Estimated by a model fitted to DFT

formula, method, remark, result
monoclinic strontium metaniobate (010) with a cubic lithium antimonide (110) overlayer, ML-estimated r2SCAN+rVV10, -, ideal work of separation (W_sep) 1.13 J/m²
hexagonal sodium peroxide (0001) with a cubic zinc gallate (111) overlayer, ML-estimated r2SCAN+rVV10, -, ideal work of separation (W_sep) 1.79 J/m²
cubic cesium lead chloride (110) with a hexagonal palladium monotelluride (101̄0) overlayer, ML-estimated r2SCAN+rVV10, this method failed a lab check: work of separation, ideal work of separation (W_sep) 0.28 J/m²
Pmmn TaNi3(010) on P-1 Ca2V2O7(101), ML-estimated r2SCAN+rVV10, this method failed a lab check: work of separation, ideal work of separation (W_sep) 1.68 J/m²
cubic indium phosphide (100) with a cubic CoGa (110) overlayer, ML-estimated r2SCAN+rVV10, this method failed a lab check: work of separation, ideal work of separation (W_sep) 2.15 J/m²
rhenium (0001) in contact with Co2Si-structured dinickel silicide (100), ML-estimated r2SCAN+rVV10, "this method has passed no lab check, and failed one on pairs that react", separation work 4.44 J/m²
Pnma LaYO3(001) on P-4m2 InGaAs2(112) [zincblende (110)], ML-estimated r2SCAN+rVV10, -, ideal work of separation (W_sep) 1.28 J/m²
cubic ceria (111) with a cubic ZrRu (110) overlayer, ML-estimated r2SCAN+rVV10, this method failed a lab check: work of separation, ideal work of separation (W_sep) 2.67 J/m²
cubic rubidium oxide (100) with a trigonal bismuth phosphate (101̄0) overlayer, ML-estimated r2SCAN+rVV10, -, ideal work of separation (W_sep) 0.67 J/m²
Pm-3m YAg(111) on P-3m1 CaI2(0001), ML-estimated r2SCAN+rVV10, this method failed a lab check: work of separation, ideal work of separation (W_sep) 0.32 J/m²
trigonal lanthanum oxide (011̄1) with a rhombohedral LiPb (011̄2) overlayer, ML-estimated r2SCAN+rVV10, this method failed a lab check: work of separation, ideal work of separation (W_sep) 0.65 J/m²
trigonal SrMg₂As₂ (0001) with a fluorite calcium fluoride (111) overlayer, ML-estimated r2SCAN+rVV10, -, ideal work of separation (W_sep) 0.51 J/m²